{"formula": "double perovskite LiLa₂NbO₆", "xc": "ML-r2SCAN+U", "net spin moment [μ_B/atom]": 0.000}
{"formula": "Ge13Te10Se3", "sg": "R3", "xc": "ML-r2SCAN+rVV10", "net spin moment [μ_B/atom]": 0.000}
{"formula": "Zr3ScN", "sg": "P2/m", "xc": "ML-DFT (r2SCAN)", "net spin moment [μ_B/atom]": 0.001}
{"formula": "MnRh6Pd", "sg": "C2/m", "xc": "ML-DFT (r2SCAN)", "net spin moment [μ_B/atom]": 0.000}